{"compound": "Ga4V2O11 (110) surface", "space_group": "P2_13, cubic", "system": "from the bulk band edges", "method": "ML-r2SCAN meta-GGA", "E_vac − E_VBM [eV]": 8.97}
{"compound": "amorphous Si56Zn44 oxynitride with 20% N", "method": "ML-r²SCAN with HSE06's shift", "remark": "a learned potential made the glass; this method failed a lab check", "estimated Tauc gap energy ET [eV]": 4.05}
{"compound": "La", "space_group": "Im-3m", "system": "dilute Rh solute", "method": "ML-r2SCAN meta-GGA", "dissolution energy from the elemental solute [eV]": -0.84}
{"compound": "Y4BeS2 (100) surface", "space_group": "Cmcm, orthorhombic", "method": "ML-r2SCAN meta-GGA", "E_vac − EF [eV]": 3.05}
{"compound": "In0.375Ga0.625As0.9375Sb0.0625/Ga0.0625Al0.9375As on InP(001)", "method": "ML-HSE06 + spin-orbit coupling", "remark": "this method failed a lab check", "valence band offset of the first layer with respect to the second layer [eV]": 0.46}
{"compound": "K4SnO4 (20-3) surface", "space_group": "C2/m, monoclinic", "method": "ML-r2SCAN meta-GGA", "surface formation energy [J m⁻²]": 0.38}
{"compound": "Fd-3m C (110) on F-43m LiAlSi (110)", "method": "ML-r²SCAN+rVV10 with HSE06 band edges", "valence band offset of the film with respect to the substrate [eV]": -0.57}
{"compound": "Sb2Se2S", "space_group": "R-3m, rhombohedral", "system": "H(i) defect", "method": "ML-r²SCAN+rVV10 with HSE06 band edges", "remark": "further charges may be stable", "(+/0) CTL above the VBM [eV]": 0.38}
{"compound": "Sr6SnTa4O18", "space_group": "R-3m, rhombohedral", "system": "H(i) defect", "method": "ML-HSE06 hybrid DFT", "remark": "further charges may be stable", "(+/0) CTL above the VBM [eV]": 4.36}
{"compound": "face-centered cubic Zr", "system": "dilute Ta impurity", "method": "ML-r2SCAN meta-GGA", "dissolution energy from the elemental solute [eV]": 0.66}
{"compound": "In0.0625Al0.4375Ga0.5As/In0.5Al0.5As0.625Sb0.375 on ZnTe(110)", "method": "ML-HSE06 + spin-orbit coupling", "remark": "this method failed a lab check", "valence band offset of the first layer with respect to the second layer [eV]": -0.10}
{"compound": "YC2/Ga2AsSb (001) interface", "method": "ML-r2SCAN meta-GGA", "areal energy density of the interface [J m⁻²]": -0.27}